Surrogate-model predictions

According to ML-estimated HSE06, Sb at a site normally held by Sr and one K atom in place of a host Ti atom on neighbouring sites in tetragonal SrTiO3 (remark: shallow levels aren't counted) has an energy of the +2/0 transition below the conduction band bottom of 2.08 eV.
According to ML-estimated HSE06, N on O's site next to P on O's site in cuprite Cu2O has a Fermi-level-dependent binding energy at mid-gap of 0.15 eV.
At the estimated HSE06 level, the +1 state of Li_C bound to a nearest-neighbour C vacancy in SiC in P63mc (4H) shows a migration energy of 4.41 eV.
At the ML-HSE06 level, gallium substituting for zirconium paired with substitutional antimony on the zirconium sublattice in monoclinic ZrO2 shows a binding energy (positive if they attract) (Ga_Zr(0) + Sb_Zr(+1) → Ga_Zr–Sb_Zr(+1)) of 0.24 eV.